In place of calculations or measurements, all entries below give a machine-learned model's estimate of what the named method would yield. Some random noise has been added.

For reference, the estimated r²SCAN+rVV10 impurity-modified work of separation for the aluminum(111)/B-terminated aluminium diboride-structured tantalum diboride (0001) boundary decorated with C at 5.2 atoms per nm² (remark: this method has passed no lab check, and failed one on pairs that react) is 2.11 J m-2.
Estimated r2SCAN meta-GGA puts the work of adhesion (energy per area to part the interface into relaxed surfaces, leaving the impurity where the energy is lower) for tungsten(110) on rock salt-structured zirconium carbide (001) with 5.7 atoms/nm² of F between them (remark: not checked against measurements) at 1.1 J m-2.
Based on estimated r²SCAN+rVV10, the relaxed separation work (lower of the values for leaving the impurity on the film or on the substrate) for vanadium(110) on rhombohedral perovskite-structured lanthanum aluminate (112̄0) with B at 0.75 monolayer coverage between them (remark: this method failed a lab check: a work of adhesion's change between two substrates) is estimated at 1.86 J m-2.
If estimated r²SCAN+rVV10 is used for the interface between silver(001) and tantalum nitride (101̄0) (tungsten carbide type) containing 6.5e14 Ti atoms per square centimetre (remark: this method has passed no lab check, and failed one on pairs that react), the resulting work of adhesion (energy per area to part the interface into relaxed surfaces, leaving the impurity where the energy is lower) is 2.62 J m-2.
Within the estimated r²SCAN+rVV10 approximation, the relaxed separation work (lower of the values for leaving the impurity on the film or on the substrate) for bismuth(0001) on Fe2P-structured palladium silicide (0001) with 1.89 ML of Cl between them (remark: this method has passed no lab check, and failed one on pairs that react) takes the value 0.90 J m-2.
Applied to the silver(001)-on-ζ-Fe2N-structured dimolybdenum carbide (111) interface carrying Ti at 0.55 monolayer coverage (remark: not checked against measurements), estimated r2SCAN meta-GGA gives the interfacial work of separation as about 2.65 J m-2.
System: silver(111) on orthorhombic perovskite-structured lanthanum gallate (010) with F impurities at 7.7e14 cm⁻² trapped beneath the film (remark: not checked against measurements); functional: estimated r2SCAN meta-GGA; impurity-modified work of separation: 1.80 J m-2.
For thallium(0001) on Ti-terminated 211 MAX-structured Ti₂AlN(0001) with 1.2e15 atoms/cm² of Mg trapped beneath the film (remark: not checked against measurements), we find the estimated r2SCAN meta-GGA work of separation to be 1.2 J m-2.
